monolayer BiOBr on Os(0001)
functional: ML-r2SCAN+rVV10
rigid work of separation: 0.5 J/m2

cubic C(111)/tetragonal Si₃Ge(110) [diamond structure (100)]
functional: ML-r2SCAN+rVV10 with HSE06 band edges
hole barrier from C into Si₃Ge: -0.7 eV

Nb₇K₂₁Te₂Se₃₂ (No. 44), Nb-on-K antisite
functional: ML-r2SCAN+rVV10 with HSE06 band edges
remark: further charges may be stable
(+/0) level relative to the valence band maximum: 1.3 eV

Ga₂PtAl (No. 63)
functional: ML-r²SCAN
rigidity modulus: 44 GPa

VNaP₂S₆ (No. 43)
functional: ML-r2SCAN+rVV10
B_0: 25 GPa

CdCr₂Se₄ (cadmium chromium selenide) (No. 227)
functional: ML-GW (G0W0@r2SCAN)
predicted energy band gap: 1.3 eV

Al₃CuTi₆ (No. 11), (102̄) face
functional: ML-DFT-LDA
work function: 4.4 eV

Sb8Al (I4/mmm)
functional: ML-r²SCAN
E_f: 0.1 eV per atom

Re6RuOs (P-3m1), (01-18) surface
functional: ML-RPBE
N adsorption energy (RPBE): -1.3 eV

interface between LaNi and a-ZrO₂
functional: ML-r²SCAN
remark: a learned potential made the glass; this method failed a lab check
effective workfunction Φ_eff: 3.6 eV

HfO₂ (hafnia) (No. 14), N substituting for O
functional: ML-PBE0
remark: further charges may be stable
acceptor ionization energy (0/-): 2.5 eV

rhombohedral CdCN₂(011̄2)/tetragonal Sr₂TiO₄(001) interface
functional: ML-r2SCAN+rVV10
remark: this method failed a lab check
interfacial work of separation: 0.8 J/m2

non-crystalline HfZrSrON (25.8 at.% Hf, 6.2 at.% Zr, 4.4 at.% Sr, 54.8 at.% O and 8.9 at.% N)
functional: ML-r2SCAN with HSE06's shift
remark: a learned potential made the glass; this method failed a lab check
predicted Tauc gap: 4.1 eV

Na4Li4Ta2Nb4Te2O17 (P-1)
functional: ML-r2SCAN+U
average linear thermal expansivity at room temperature: 13 ppm/K

C₂H₆N₄LiO₄P (No. 15)
functional: ML-r2SCAN and r2SCAN+rVV10
clamped-ion dielectric permittivity ε(∞): 2.5

AlN(0001̄) with a HfW₂ overlayer
functional: ML-r2SCAN with HSE06 band edges
remark: this method failed a lab check
barrier height Φ_Bn: 1.2 eV